1. a-Se-As (22 at.% As, balance Se): ML-hybrid DFT (HSE06) (remark: a learned potential made the glass) estimated energy gap excluding band tails 2.16 eV
2. a-Si-Sc-O (cation ratio Si:Sc = 88:12): ML-DFT (r2SCAN) (remark: a learned potential made the glass) estimated energy gap including band tails 4.73 eV
3. a-Si25.4La10.4O59.7N4.5: ML-hybrid DFT (HSE06) (remark: a learned potential made the glass) estimated energy gap including band tails 5.09 eV
4. a-Si27.8Y10.8O40.5N20.9: ML-DFT (r2SCAN) (remark: a learned potential made the glass) estimated energy gap including band tails 3.61 eV